# A fitted model's guesses

When a bcc Mo(110) contact on α-Zn2SiO4(11-20) is calculated with ML-r2SCAN+rVV10 with HSE06 band edges (remark: this method failed a lab check), the Schottky barrier Φn is 1.4 eV.